Approximate values: calculated results with some random noise added.

According to approximate r²SCAN+rVV10 with HSE06 band edges, the VBO (Mo₀.₇₅W₀.₂₅Se₂ relative to HfSSe) for a HfSSe/Mo₀.₇₅W₀.₂₅Se₂ van der Waals heterostructure (remark: this method failed a lab check: barrier for holes) equals about 0.3 eV.
The approximate r²SCAN+rVV10 with HSE06 band edges prediction for the VBO (PbFI relative to PtSeS) of a PtSeS/PbFI van der Waals heterostructure (remark: this method failed a lab check: barrier for holes) is about -0.49 eV.
The VBO (SbI₃ relative to SnS₂) for a SnS₂/SbI₃ van der Waals heterostructure (remark: this method failed a lab check: barrier for holes), according to approximate r²SCAN+rVV10 with HSE06 band edges, is 0.36 eV.
For the VBO (MoSTe relative to PdS₂) for PdS2 on MoSTe (remark: this method failed a lab check: barrier for holes), the approximate r²SCAN+rVV10 with HSE06 band edges value is about 1.72 eV.
With the approximate r²SCAN+rVV10 with HSE06 band edges functional, the VBO (SnS₂ relative to InSe) for InSe on SnS2 (remark: this method failed a lab check: barrier for holes) works out to -0.72 eV.
For a GeBi₂Te₄/HfSe₂ van der Waals heterostructure (remark: this method failed a lab check: barrier for holes), the VBO (HfSe₂ relative to GeBi₂Te₄) at the approximate r²SCAN+rVV10 with HSE06 band edges level of theory is -0.2 eV.
With exchange and correlation described by approximate r²SCAN+rVV10 with HSE06 band edges, the VBO (ZrSeS relative to MoSeS) for a MoSeS/ZrSeS van der Waals heterostructure (remark: this method failed a lab check: barrier for holes) is -0.3 eV.
With exchange and correlation described by approximate r²SCAN+rVV10 with HSE06 band edges, the VBO (Mo₀.₂₅W₀.₇₅S₂ relative to SnSe₂) for SnSe2 on Mo0.25W0.75S2 (remark: this method failed a lab check: barrier for holes) is about 1.33 eV.
At the approximate r²SCAN+rVV10 with HSE06 band edges level, the VBO (HfNBr relative to MgAl₂S₄) for a MgAl₂S₄/HfNBr van der Waals heterostructure (remark: this method failed a lab check: barrier for holes) is about -0.9 eV.
Note that the approximate r²SCAN+rVV10 with HSE06 band edges VBO (Sb₂Te₂Se relative to ZrS₃) for a ZrS₃/Sb₂Te₂Se van der Waals heterostructure (remark: this method failed a lab check: barrier for holes) is 1.53 eV.
Our approximate r²SCAN+rVV10 with HSE06 band edges estimate of the VBO (WTe₂ relative to SnSe₂) for a SnSe₂/WTe₂ van der Waals heterostructure (remark: unreliable, as it has next to no gap; this method failed a lab check: barrier for holes) is about 1.56 eV.
When a SnSb₂Te₄/In2Se3-oct van der Waals heterostructure (remark: unreliable, as it has next to no gap; this method failed a lab check: barrier for holes) is treated with approximate r²SCAN+rVV10 with HSE06 band edges, the VBO (In₂Se₃-oct relative to SnSb₂Te₄) is about -1.7 eV.
Here the VBO (WTeS relative to MoSeS) for MoSeS on WTeS (remark: this method failed a lab check: barrier for holes) is given by approximate r²SCAN+rVV10 with HSE06 band edges as about 0.32 eV.
With exchange and correlation described by approximate r²SCAN+rVV10 with HSE06 band edges, the VBO (In₂Se₃-tet relative to LaOCl) for a LaOCl/In2Se3-tet van der Waals heterostructure (remark: this method failed a lab check: barrier for holes) is 3.2 eV.
Estimated VBO (ZrSSe relative to WSeTe) for a WSeTe/ZrSSe van der Waals heterostructure (remark: unreliable, as it has next to no gap; this method failed a lab check: barrier for holes) (approximate r²SCAN+rVV10 with HSE06 band edges): -1.76 eV.
The predicted VBO (Bi₂Te₂Se relative to PtSe₂) for a PtSe₂/Bi₂Te₂Se van der Waals heterostructure (remark: this method failed a lab check: barrier for holes), using approximate r²SCAN+rVV10 with HSE06 band edges, is -0.23 eV.
For a system consisting of a HfS₂/BiTeCl van der Waals heterostructure (remark: this method failed a lab check: barrier for holes), the approximate r²SCAN+rVV10 with HSE06 band edges VBO (BiTeCl relative to HfS₂) is -0.2 eV.
